{"formula": "GaAsSb (Sb content 68.75%)/InAlAs (In content 25%) heterojunction, (001) orientation, at the in-plane lattice constant of GaAs", "xc": "ML-HSE06 + SOC", "remark": "this method failed a lab check", "Ev(GaAs0.3125Sb0.6875) - Ev(In0.25Al0.75As) [eV]": 1.2}
{"formula": "AlGaAs (Al content 18.75%)/ZnSeTe (Te content 62.5%) heterojunction, (001) orientation, at the in-plane lattice constant of GaAs", "xc": "ML-HSE06 + SOC", "remark": "this method failed a lab check", "Ev(Al0.1875Ga0.8125As) - Ev(ZnSe0.375Te0.625) [eV]": -0.1}
{"formula": "Si0.78125Ge0.21875/Si0.84375Ge0.15625 on Si(001)", "xc": "ML-HSE06 + SOC", "remark": "this method failed a lab check", "Ev(Si0.78125Ge0.21875) - Ev(Si0.84375Ge0.15625) [eV]": 0.1}
{"formula": "Ge/SiGe (Ge content 43.75%) heterojunction, (001) orientation, at the in-plane lattice constant of Si0.5Ge0.5", "xc": "ML-HSE06 + SOC", "remark": "this method failed a lab check", "Ev(Ge) - Ev(Si0.5625Ge0.4375) [eV]": 0.6}
{"formula": "In0.3125Al0.5625Ga0.125Sb/In0.25Al0.75As0.25Sb0.75 heterojunction, (001) orientation, at the in-plane lattice constant of GaSb", "xc": "ML-HSE06 + SOC", "remark": "this method failed a lab check", "Ev(In0.3125Al0.5625Ga0.125Sb) - Ev(In0.25Al0.75As0.25Sb0.75) [eV]": 0.3}
{"formula": "GaAsSb (Sb content 18.75%)/InGaAs (In content 43.75%) heterojunction, (001) orientation, at the in-plane lattice constant of InP", "xc": "ML-HSE06 + SOC", "remark": "this method failed a lab check", "Ev(GaAs0.8125Sb0.1875) - Ev(In0.4375Ga0.5625As) [eV]": 0.3}
{"formula": "In0.1875Al0.1875Ga0.625As/InAlP (In content 50%) heterojunction, (001) orientation, at the in-plane lattice constant of Si0.75Ge0.25", "xc": "ML-HSE06 + SOC", "remark": "this method failed a lab check", "Ev(In0.1875Al0.1875Ga0.625As) - Ev(In0.5Al0.5P) [eV]": 0.8}
{"formula": "Al0.4375Ga0.5625As0.75P0.25/ZnMgSe (Zn content 87.5%) heterojunction, (001) orientation, at the in-plane lattice constant of GaAs", "xc": "ML-HSE06 + SOC", "remark": "this method failed a lab check", "Ev(Al0.4375Ga0.5625As0.75P0.25) - Ev(Zn0.875Mg0.125Se) [eV]": 0.8}
{"formula": "GaAs/AlAsSb (Sb content 56.25%) heterojunction, (001) orientation, at the in-plane lattice constant of GaAs", "xc": "ML-HSE06 + SOC", "remark": "this method failed a lab check", "Ev(GaAs) - Ev(AlAs0.4375Sb0.5625) [eV]": -0.3}
{"formula": "Hg0.5625Zn0.3125Cd0.125S0.125Se0.875/InAlAs (In content 31.25%) heterojunction, (001) orientation, at the in-plane lattice constant of InP", "xc": "ML-HSE06 + SOC", "remark": "this method failed a lab check", "Ev(Hg0.5625Zn0.3125Cd0.125S0.125Se0.875) - Ev(In0.3125Al0.6875As) [eV]": -0.2}
{"formula": "InAlP (In content 18.75%)/In0.4375Al0.5625As0.375P0.625 heterojunction, (001) orientation, at the in-plane lattice constant of GaAs", "xc": "ML-HSE06 + SOC", "remark": "this method failed a lab check", "Ev(In0.1875Al0.8125P) - Ev(In0.4375Al0.5625As0.375P0.625) [eV]": -0.3}
{"formula": "In0.125Al0.875As0.125P0.875/In0.1875Al0.1875Ga0.625As on In0.125Ga0.875As(001)", "xc": "ML-HSE06 + SOC", "remark": "this method failed a lab check", "Ev(In0.125Al0.875As0.125P0.875) - Ev(In0.1875Al0.1875Ga0.625As) [eV]": -0.7}